fcc aluminum (111)/sulvanite-type copper vanadium selenide (110) by ML-r2SCAN+rVV10 with HSE06 band edges (remark: this method failed a lab check) => electron barrier 0.7 eV
AlB2-type yttrium disilicide (10-10)/tetragonal strontium orthotitanate (001) by ML-r2SCAN+rVV10 with HSE06 band edges (remark: this method failed a lab check) => electron barrier 0.1 eV